## gallium nitride channel with an a-Tm0.8In0.2O1.5 dielectric
ML-r2SCAN with hybrid band edges results
remark: a learned potential made the glass; this method failed a lab check; 4f levels left out
conduction band offset (insulator relative to the semiconductor): 0.32 eV

## SiGe channel with an a-Mg2Y2O5 dielectric
ML-r2SCAN with hybrid band edges results
remark: a learned potential made the glass; this method failed a lab check
conduction band offset (insulator relative to the semiconductor): 1.99 eV

## silicon channel with an a-Ta0.8Si0.2O1.46N0.63 dielectric
ML-r2SCAN with hybrid band edges results
remark: a learned potential made the glass; this method failed a lab check
conduction band offset (insulator relative to the semiconductor): 0.34 eV

## 4H-SiC channel with an a-Hf0.6In0.4O1.8 dielectric
ML-r2SCAN with hybrid band edges results
remark: a learned potential made the glass; this method failed a lab check
conduction band offset (insulator relative to the semiconductor): -0.71 eV

## InGaAs2 channel with an a-P0.8La0.2O2.3 dielectric
ML-r2SCAN with hybrid band edges results
remark: a learned potential made the glass; this method failed a lab check
conduction band offset (insulator relative to the semiconductor): 4.99 eV

## gallium nitride channel with an a-Si0.7Zr0.3O2 dielectric
ML-r2SCAN with hybrid band edges results
remark: a learned potential made the glass; this method failed a lab check
conduction band offset (insulator relative to the semiconductor): 3.18 eV

## 1L tungsten diselenide channel with an a-N0.7Si0.3O2.35 dielectric
ML-r2SCAN with hybrid band edges results
remark: a learned potential made the glass; this method failed a lab check
conduction band offset (insulator relative to the semiconductor): 0.84 eV

## InGaP2 channel with an a-SiZrO4 dielectric
ML-r2SCAN with hybrid band edges results
remark: a learned potential made the glass; this method failed a lab check
conduction band offset (insulator relative to the semiconductor): 2.42 eV

## gallium nitride channel with an a-Sc0.7Hf0.3O1.41N0.16 dielectric
ML-r2SCAN with hybrid band edges results
remark: a learned potential made the glass; this method failed a lab check
conduction band offset (insulator relative to the semiconductor): 1.53 eV

## amorphous Si0.6Zr0.4O2 on Ge
ML-r2SCAN with hybrid band edges results
remark: a learned potential made the glass; this method failed a lab check
conduction band offset (insulator relative to the semiconductor): 3.37 eV

## gallium nitride channel with an a-Lu0.6P0.4O1.9 dielectric
ML-r2SCAN with hybrid band edges results
remark: a learned potential made the glass; this method failed a lab check
conduction band offset (insulator relative to the semiconductor): 3.14 eV

## amorphous Ta0.9Ge0.1O2.45 on Ge7Sn
ML-r2SCAN with hybrid band edges results
remark: a learned potential made the glass; this method failed a lab check
conduction band offset (insulator relative to the semiconductor): 1.97 eV